Estimated by a model fitted to DFT

formula; method; ideal work of separation [J/m2]
BaCu4S3(010) (Cmcm) deposited on ZnS(111)A (F-43m); ML-predicted r²SCAN+rVV10; 0.56
RuSi(100) (P2_13) deposited on CaBr2(010) (Pnnm); ML-predicted r²SCAN+rVV10; 0.6